Estimates for ideal, clean interfaces

| Formula | Method | Remark | Work of separation [J/m²] |
|---|---|---|---|
| ScNi2 (110) (Fd-3m) on Ag2SO4 (011) (Fddd) | estimated r²SCAN+rVV10 | this method failed a lab check: work of separation | 2.8 |
| Fe (110) (Im-3m) on Ag2BaSnS4 (010) (I222) | estimated r²SCAN+rVV10 | this method failed a lab check: work of separation | 1.9 |
| Im-3m K(110) on P-3m1 Ti2O(01-11) | estimated r²SCAN+rVV10 | - | 0.6 |
| SrTl (110) (Pm-3m) on Pt2Si3 (0001) (P63/mmc) | estimated r²SCAN+rVV10 | - | 2 |
| I4/mmm NbGa3(101) on Pbcn Mo2C(010) | estimated r²SCAN+rVV10 | - | 4.1 |
| ScAl3 (110) (Pm-3m) on ScVO4 (101) (I41/amd) | estimated r²SCAN+rVV10 | this method failed a lab check: work of separation | 1.7 |
| Al(111) on ZnTiO3(0001) (ilmenite structure) | estimated r²SCAN+rVV10 | this method failed a lab check: a work of adhesion's change between two substrates | 1.1 |
| P-3m1 ZrSe2(0001) on Fm-3m PbSe(111) | estimated r²SCAN+rVV10 | - | 0.3 |
| ThTe (110) (Pm-3m) on AgScSe2 (0001) (P-3m1) | estimated r²SCAN+rVV10 | this method failed a lab check: work of separation | 1.2 |
| NbAu2 (10-10) (P6/mmm) on Pd2Si (10-10) (P-62m) | estimated r²SCAN+rVV10 | - | 4.1 |
| F-43m SiGe(110) on R-3m NaHoS2(10-14) | estimated r²SCAN+rVV10 | - | 0.7 |
| PtAl (111) (P213) on Ta (110) (Im-3m) | estimated r²SCAN+rVV10 | - | 4.4 |
| CaF2 (111) (Fm-3m) on MgAl2C2 (0001) (P-3m1) | estimated r²SCAN+rVV10 | - | 0.6 |
| C2/m TiO(20-1) on P42/mnm MgH2(110) | estimated r²SCAN+rVV10 | this method failed a lab check: work of separation | 1 |
| Dy (10-11) (P63/mmc) on GeO2 (110) (P42/mnm) | estimated r²SCAN+rVV10 | this method failed a lab check: work of separation | 3.6 |
| La (0001) (P63/mmc) on ZnSnAs2 (110) (I-42d) | estimated r²SCAN+rVV10 | this method failed a lab check: work of separation | 2.2 |
| ZrN (100) (Fm-3m) on Hf2S (10-12) (P63/mmc) | estimated r²SCAN+rVV10 | - | 3.2 |
| Ca(001) on MoN-ended MoN(11−20) (δ-MoN structure) | estimated r²SCAN+rVV10 | this method has passed no lab check, and failed one on pairs that react | 2.1 |
| Ti3InN (100) (Pm-3m) on K2Te (111) (Fm-3m) | estimated r²SCAN+rVV10 | this method failed a lab check: work of separation | 0.4 |
| P4132 Nb3Al2C(110) on Pnma SrY2O4(001) | estimated r²SCAN+rVV10 | this method failed a lab check: work of separation | 1.7 |
| CaAg (010) (Cmcm) on TaP (001) (I41md) | estimated r²SCAN+rVV10 | - | 2.3 |
| V2B3 (010) (Cmcm) on BaZrO3 (100) (Pm-3m) | estimated r²SCAN+rVV10 | this method failed a lab check: work of separation | 3.9 |
| TiSi2 (001) (Fddd) on Bi4Se3 (0001) (R-3m) | estimated r²SCAN+rVV10 | - | 0.8 |
| La (111)/LiYF4 (112) interface | estimated r²SCAN+rVV10 | this method failed a lab check: a work of adhesion's change between two substrates | 0.7 |